Estimated by a model fitted to DFT

With estimated HSE06, we obtain for B atom at an interstitial site [-1] in ZrO2 (P21/c) (monoclinic) a migration enthalpy of 1.76 eV. Calculations on a nearest-neighbor pair of P substituting for Si and substitutional Hf on the Si sublattice in β-Si3N4 with ML-predicted HSE06 (remark: shallow levels aren't counted) yield a -2/-3 transition level relative to the CBM (downward) of 0.89 eV. With ML-estimated r2SCAN, we obtain for the 0 state of Mn_i in HfSiO4 (zircon-type) an energy barrier for diffusion (excluding formation) of 0.58 eV. With surrogate HSE06, we obtain for the Na_Hf-V_O complex in HfO2 (Pca21) a fixed-charge binding energy (q = +1) of 1.54 eV. Calculations on P on the O sublattice immediately neighbouring one Fe atom in place of a host In atom in InGaZnO4 (P2/m) (an ordered alloy) with ML-HSE06 (remark: shallow levels aren't counted) yield a ε(0/-1) − E_V of 2.42 eV. With ML-predicted HSE06, we obtain for the nearest-neighbour configuration of Ge on the Al sublattice and the C interstitial in α-Al2O3 (R-3c) a binding energy associated with Ge_Al(-1) + C_i(-2) → Ge_Al–C_i(-3) of 0.64 eV. Calculations on Ta migration by the vacancy mechanism in SiC (P63mc) (4H, on Si's site, paired with a vacancy of Si, charge +1) with estimated HSE06 yield an energy barrier for diffusion (excluding formation) of 6.31 eV. With ML-r2SCAN, we obtain for S(Si) diffusing via V(Si) in CoSi2 (Fm-3m) (fluorite-type) a rate-limiting migration barrier of 2.2 eV.